Estimates, from a fitted model

For each compound: ML-estimated static dielectric constant; ML-estimated total thermal conductivity [W/(m K)]; ML-estimated bulk modulus [gigapascals]; ML-estimated hardness [GPa]
Sr₁.₂Ca₀.₈SmNbY₀.₀₁₈O₆.₀₄: 28.4, 1.63, 135, 7.1
ZrTa₂CdO₈: 28.0, 2.29, 172, 7.6
InTiPO₆: 15.8, 4.10, 120, 7.8
Gd₀.₁₅La₀.₈₅VO₄: 13.2, 3.89, 109, 5.1
Br₂O₅: 8.1, 2.19, 17.1, 1.58
Pb₅Ta₂P₂O₁₅: 65, 1.19, 63, 4.14
Sr₀.₉Ba₂.₁LaNb₃O₁₂: 49.5, 1.11, 105, 6.5
P2₁/c Nd₂MgSnO₆: 17.6, 3.64, 154, 8.4
PrYO₃: 23.2, 2.38, 149, 7.6
Li₂Cr₄O₁₃: 7.8, 3.06, 25.5, 2.89
R3c KTi₂BiS₆: 48.8, 0.71, 35.5, 1.87
GdNi₄B₃O₁₀: 9.7, 4.18, 169, 9.8
YTiNbO₆: 25.2, 2.52, 151, 7.1
P4₂/mbc Sr₃O₄: 12.0, 2.65, 87, 4.37
GaNiS₂: 13.2, 5.2, 71, 3.66
MgZrSb₂O₈: 14.6, 11.9, 183, 10.6